According to ML-r2SCAN+rVV10, ML ZrS3 on a Fe(110) electrode has an unrelaxed work of separation W_sep of 3.64 J m-2.